Sb3PS6 (space group Cmc21) by ML-HSE06 -> predicted Eg 2.26 eV
HfThSi4O12 (space group P1) by ML-r2SCAN -> εs 7.9
YPd4Cu2 (space group I4/mmm) by ML-r2SCAN -> elastic shear modulus 44.6 GPa
HInO2 (10-14) (space group R-3m) by ML-r2SCAN+rVV10 -> VBM depth below vacuum 6.58 eV
amorphous Ta15Te60Fe25 by ML-r2SCAN+rVV10 (remark: a learned potential made the glass) -> E-modulus 31.5 GPa
Zn(10-10)/monolayer SnSe2 junction by ML-r2SCAN+rVV10 -> work of separation without relaxation 0.64 J/m2
EuICl (space group P4/nmm) by ML-r2SCAN -> elastic shear modulus 16.6 GPa
H30C22O7 (space group Pa-3) by ML-r2SCAN+rVV10 -> predicted Eg 4.39 eV
amorphous As34Si15Te39S12 by ML-r2SCAN+D3 (remark: a learned potential made the glass) -> energy of formation (E_form) -0.01 eV atom⁻¹
LaRhPdP2 (space group P4/nmm), (102) surface by ML-r2SCAN -> WF 3.88 eV
BaCaS2 (10-14) (space group R-3m) by ML-r2SCAN -> VBM depth below vacuum 4.56 eV
RhY3O6 (100) (space group C2/m) by ML-r2SCAN -> specific surface energy 1.33 J/m2
melt-quenched amorphous Si0.75Li0.17B0.08O1.7 by ML-r2SCAN with HSE06's shift (remark: a learned potential made the glass; this method failed a lab check) -> predicted Tauc band gap 7.38 eV
Ba2GeO4 (space group P21/c), K on the Ba site (K_Ba) by ML-DD-RSH-CAM (remark: further charges may be stable) -> ε(0/−1) − Ev 2.20 eV
Cs3Cr2O8H (space group C2/c) by ML-r2SCAN -> εs 6.8
ErSeCl (space group Pbam) by ML-r2SCAN+rVV10 -> mean κ_lat at room temperature with no phonon–isotope scattering (r2SCAN phonon BTE) 3.21 W m⁻¹ K⁻¹
MgH8C4N3Cl2 (space group P-1) by ML-r2SCAN+rVV10 -> conduction-band effective mass 3.9 m_e
La2Ir2Ge (space group Fdd2) by ML-r2SCAN -> E_f -0.90 eV atom⁻¹
ZnGa2O4 (space group Fd-3m), O-site vacancy (V_O) by ML-DD-RSH-CAM (remark: further charges may be stable) -> ε(+1/0) − Ev 4.20 eV
Ag(001) on Ti-ended TiB2(0001) (aluminium diboride structure) by ML-r2SCAN+rVV10 (remark: this method failed a lab check) -> ideal work of separation 3.33 J/m2
MgBeGeO4 (space group Pnma) by ML-r2SCAN -> hole effective mass mp* 2.88 m_e
BaFeCoGe2 (space group I-4m2) by ML-r2SCAN -> elastic shear modulus 36.9 GPa
amorphous Al0.8Lu0.2O1.5 on 4H-SiC by ML-r2SCAN with hybrid band edges (remark: a learned potential made the glass; this method failed a lab check) -> CBO (insulator relative to the semiconductor) 0.86 eV
AlAs0.4375Sb0.5625/In0.1875Al0.25Ga0.5625As0.3125Sb0.6875 interface, pseudomorphic on InP(001) by ML-HSE06 with spin–orbit coupling (remark: this method failed a lab check) -> conduction band lineup (second layer measured from the first layer) -0.10 eV